formula & method & valence offset (film less substrate) [eV] \\
\hline
InGaSb$_2$(001) [zincblende (100)]/NaI(100) heterojunction & ML-r²SCAN+rVV10 with HSE06 band edges & 2.43 \\
AlGa$_3$N$_4$(010) [wurtzite (11-20)]/ZnRh$_2$O$_4$(100) heterojunction & ML-r²SCAN+rVV10 with HSE06 band edges & -0.30 \\
Al$_4$C$_3$(0001)/PbSe(111) heterojunction & ML-r²SCAN+rVV10 with HSE06 band edges & -0.67 \\
CoCr$_2$O$_4$(100)/BaSnO$_3$(110) heterojunction, lattice match 2 & ML-r²SCAN+rVV10 with HSE06 band edges & 1.46 \\
HfSiO$_4$(100)/HfSiO$_4$(101) heterojunction & ML-r²SCAN+rVV10 with HSE06 band edges & -0.56 \\
WO$_3$(001)/GeS(001) heterojunction & ML-r²SCAN+rVV10 with HSE06 band edges & -2.21 \\
CdTe(110)/PbBr$_2$(100) heterojunction, lattice match 2 & ML-r²SCAN+rVV10 with HSE06 band edges & 1.79 \\
BaO$_2$(001)/CdTe(110) heterojunction & ML-r²SCAN+rVV10 with HSE06 band edges & -0.52 \\